# Output of a DFT surrogate for possibly hypothetical materials (not calculations)

Crystal  Symmetry  Functional  Formation energy from the elements [eV atom⁻¹]
TlMnMo2O8  C2/m  ML-r²SCAN  -1.92
intermetallic Nb9Zn  Cmmm  ML-r²SCAN  0.01
RbNiPaTe3 (rubidium nickel protactinium telluride)  Cmcm  ML-r2SCAN+rVV10  -0.97
Na3SbO3  P213  ML-r²SCAN  -1.66
CaZrN2 (calcium zirconium nitride)  P3m1  ML-HSE06+D3  -1.61
Ca2Rh4ZnSb3  P-4m2  ML-r²SCAN  -0.72
Cs2Hf2ZrCo3C  P21/c  ML-r²SCAN  -0.02
Ca4HgO5 (calcium mercury oxide)  I4  ML-r2SCAN+rVV10  -2.71
Ni4Sb6Te15  C2221  ML-r2SCANh  -0.15
BiMnO5 (bismuth manganese oxide)  C2/c  ML-r2SCAN+rVV10  -1.22
Cd3CrO6  Ia-3  ML-r²SCAN  -1.43
(NH4)2NaSn(NO2)6  Fm-3  ML-r²SCAN  -0.56
intermetallic MgAgGa4  P2/m  ML-r²SCAN  0.02
Rb6BrCl5  C2/m  ML-r2SCAN+rVV10  -2.24
Pt4AlSi3 (platinum aluminum silicide)  Pm  ML-r²SCAN  -0.80
Ga2Al4O7  P-3  ML-r²SCAN  -2.69